Surrogate-model predictions

alpha-quartz silicon dioxide in P3221, No. 154, pair made of F at the O position and Cd at the Si position; surrogate HSE06; binding energy (positive if they attract) (Cd_Si(-2) + F_O(+1) → Cd_Si–F_O(-1)): 4.02 eV
ZnO (zinc(II) oxide), pair made of Hf at the Zn position and Cl at the O position; ML-estimated HSE06; binding energy (positive if they attract) (Fermi level at mid-gap): -1.31 eV
zinc blende ZnS in F-43m, No. 216, pair made of Na at the Zn position and Hf at the Zn position; estimated HSE06 (remark: shallow levels aren't counted); transition level above valence band (0/-1): 3 eV
AlN (aluminium nitride), pair made of an Al interstitial and B at the Al position; surrogate HSE06; binding energy (positive if they attract) (B_Al(0) + Al_i(-1) → B_Al–Al_i(-1)): 2.61 eV